Surrogate-model predictions

Q: What does ML-DFT-HSE06 give for an O-on-Si antisite defect adjacent to B at the Si position (OSi–BSi) in Si2N2O (disilicon dinitride oxide) (Cmc2_1)?
A: The complex binding energy (positive if bound) for B_Si[-] + O_Si[0] → (B_Si-O_Si)[-] is 0.74 eV.

Q: What does ML-DFT-HSE06 give for an interstitial Fe atom adjacent to an interstitial Cu atom (Fe_i–Cu_i) in Si (silicon)?
A: The complex binding energy (positive if bound) for neutral defects is 0.42 eV.

Task: estimate the surrogate DFT-HSE06 result for Be on Si's site next to Na on C's site in 4H-SiC (P63mc) (remark: shallow levels aren't counted).
Answer: charge-state transition level (3+/2+) referenced to the VBM 0.17 eV

Q: What does ML-predicted DFT-HSE06 give for interstitial B (B_i) diffusion in AlN (aluminum nitride) (1+ charge state)?
A: The migration barrier is 1.2 eV.

Q: What does ML-predicted DFT-r2SCAN give for Pt migration by the interstitial mechanism in SiO2 (P3221) (α-quartz, charge +1)?
A: The migration barrier is 0.58 eV.

Task: estimate the ML-DFT-HSE06 result for a vacant Hf site adjacent to La at the Hf position (VHf–LaHf) in HfZrO4 (HZO) (Pc) (compositionally ordered alloy).
Answer: complex binding energy (positive if bound) for La_Hf[0] + Va_Hf[0] → (La_Hf-Va_Hf)[0] 1.22 eV

Q: What does surrogate DFT-HSE06 give for F at the O position adjacent to B at the Sn position (FO–BSn) in α-tin monoxide?
A: The complex binding energy (positive if bound) for EF = Ev + Eg/2 is 0.41 eV.

Q: What does ML-DFT-HSE06 give for interstitial Be (Be_i) diffusion in diamond-cubic carbon (2+ charge state)?
A: The migration barrier is 1.24 eV.

Q: What does ML-predicted DFT-r2SCAN give for interstitial I (I_i) diffusion in ZnO (zinc oxide) (3+ charge state)?
A: The migration barrier is 1 eV.

Task: estimate the surrogate DFT-HSE06 result for Ca on Mg's site next to Sc on Mg's site in MgO (Fm-3m).
Answer: complex binding energy (positive if bound) for Ca_Mg[0] + Sc_Mg[0] + e⁻ → (Ca_Mg-Sc_Mg)[-] 0.13 eV

Q: What does ML-DFT-r2SCAN give for P migration by the vacancy mechanism in Ir (Fm-3m) (fcc, on Ir's site, paired with a vacancy of Ir)?
A: The migration barrier is 1.61 eV.

Task: estimate the surrogate DFT-HSE06 result for Y at the W position adjacent to C at the W position (YW–CW) in 2H-tungsten disulfide (P6_3/mmc).
Answer: complex binding energy (positive if bound) for C_W[0] + Y_W[0] → (C_W-Y_W)[0] 1.43 eV

Task: estimate the ML-estimated DFT-HSE06 result for La on Hf's site next to interstitial Be in monoclinic HfO2 (P21/c) (remark: shallow levels aren't counted).
Answer: charge-state transition level (-/3-) referenced to the VBM 5.66 eV

Q: What does ML-DFT-HSE06 give for an interstitial Be atom adjacent to an interstitial Be atom (Be_i–Be_i) in GaN (gallium nitride) (remark: shallow levels aren't counted)?
A: The charge-state transition level (4+/2+) referenced to the VBM is 2.53 eV.

Task: estimate the estimated DFT-HSE06 result for Cr migration by the interstitial mechanism in CdTe (F-43m) (zinc-blende, charge +3).
Answer: migration barrier 0.99 eV

Q: What does surrogate DFT-HSE06 give for P on As's site next to interstitial Co in zinc-blende GaAs (F-43m)?
A: The complex binding energy (positive if bound) for P_As[0] + Co_i[+] → (P_As-Co_i)[+] is 0.05 eV.

Task: estimate the ML-estimated DFT-HSE06 result for B on Ga's site next to interstitial O in β-Ga2O3 (C2/m) (remark: shallow levels aren't counted).
Answer: charge-state transition level (2+/+) under the CBM 3.58 eV

Task: estimate the ML-DFT-r2SCAN result for Ni migration by the interstitial mechanism in SrTiO3 (I4/mcm) (tetragonal, charge +3).
Answer: migration barrier 2.14 eV

Task: estimate the surrogate DFT-r2SCAN result for interstitial Pd (Pd_i) diffusion in zinc-blende ZnS (2+ charge state).
Answer: migration barrier 0.77 eV

Q: What does ML-DFT-HSE06 give for Mo at the Zr position adjacent to Mn at the Zr position (MoZr–MnZr) in monoclinic zirconia?
A: The complex binding energy (positive if bound) for Mn_Zr[2-] + Mo_Zr[+] → (Mn_Zr-Mo_Zr)[-] is 0.64 eV.

Task: estimate the ML-predicted DFT-HSE06 result for a vacant Zn site adjacent to C at the Te position (VZn–CTe) in ZnTe (zinc telluride) (remark: shallow levels aren't counted).
Answer: charge-state transition level (-/2-) referenced to the VBM 0.73 eV

Task: estimate the ML-estimated DFT-HSE06 result for Zn at the Ga position adjacent to Ge at the In position (ZnGa–GeIn) in CuAu-I ordered InGaAs2 (compositionally ordered alloy).
Answer: complex binding energy (positive if bound) for n-type limit, EF = Ec 0.29 eV

Q: What does ML-estimated DFT-HSE06 give for Si at the Al position adjacent to Mo at the Al position (SiAl–MoAl) in alpha-alumina?
A: The complex binding energy (positive if bound) for n-type limit, EF = Ec is 0.32 eV.

Q: What does estimated DFT-HSE06 give for Mg at the B position adjacent to Hf at the B position (MgB–HfB) in h-boron nitride (P6_3/mmc)?
A: The complex binding energy (positive if bound) for Hf_B[+] + Mg_B[-] → (Hf_B-Mg_B)[0] is 1.59 eV.